ML estimates for materials that may not exist:

ML-r2SCAN+rVV10 predicts that a-AlSiTaOxNy (Al:Si:Ta = 69:17:14, O:N = 50:50) (remark: a learned potential made the glass) has a density of 4.33 g/cm³.
ML-r2SCAN meta-GGA predicts that LaNi₃Sn₂ (space group #189) has a bulk modulus of 111 GPa.
ML-r2SCAN meta-GGA gives the (20-21) surface of CuSnP (space group P-6m2) an adsorption energy of CO by r2SCAN of -0.50 eV.
ML-r2SCAN with HSE06's shift predicts that a-LaAlHfOxNy (La:Al:Hf = 87:9:4, O:N = 95:5) (remark: a learned potential made the glass; this method failed a lab check) has an estimated Tauc gap of 3.85 eV.